Machine-learning estimates, not calculations

compound; case; theory; remark; +6/+5 level relative to the VBM [eV]
monoclinic HfO2; W occupying one Hf site directly beside an interstitial Mn atom; surrogate HSE06; shallow levels aren't counted; 1.03